Ni2Sn (P-62m), neutral Sn vacancy, Sn-rich by ML-r2SCAN meta-GGA -> defect formation enthalpy ΔHf 1.7 eV
V5Fe6Sn (Immm), neutral V vacancy, V-rich by ML-r2SCAN meta-GGA -> defect formation enthalpy ΔHf 1.8 eV
AlBe6Sr4Si (P-6m2, #187), neutral V_Al, Al-rich by ML-r2SCAN+rVV10 -> defect formation enthalpy ΔHf 1.8 eV
ErMn4Pd8 (I4/mmm), neutral Er vacancy, Er-rich by ML-r2SCAN meta-GGA -> defect formation enthalpy ΔHf 4.4 eV
monoclinic MoGd2O6, neutral V_O, O-rich by ML-r2SCAN+U -> defect formation enthalpy ΔHf 4.0 eV
AlMo2Mn2C3 (P6_3/mmc, #194), neutral V_Al, Al-rich by ML-r2SCAN meta-GGA -> defect formation enthalpy ΔHf 1.9 eV
Tl4Te6O19 (Imm2, #44), neutral V_O, O-rich by ML-r2SCAN meta-GGA -> defect formation enthalpy ΔHf 1.3 eV
MgZn14CdO16 (P-1), neutral Zn vacancy, Zn-rich by ML-r2SCAN meta-GGA -> defect formation enthalpy ΔHf 5.5 eV
Co3FeTi4 (P4/mmm, #123), neutral V_Ti, Ti-rich by ML-r2SCAN meta-GGA -> defect formation enthalpy ΔHf 2.8 eV
Te2CaAu3 (P63/mmc), neutral Ca vacancy, Ca-rich by ML-r2SCAN meta-GGA -> defect formation enthalpy ΔHf 4.0 eV
SrLaSn2O6 (Pmn21), neutral O vacancy, O-rich by ML-r2SCAN meta-GGA -> defect formation enthalpy ΔHf 3.8 eV
MnNaP (R-3m, #166), neutral V_Mn, Mn-rich by ML-r2SCAN meta-GGA -> defect formation enthalpy ΔHf 1.9 eV